compound & functional & remark & mean bond length [Å] \\
\hline
Se-Sb-Si glass (36 at.% Sb and 27 at.% Si, balance Se) & ML-r2SCAN+rVV10 & a learned potential made the glass & 2.538 \\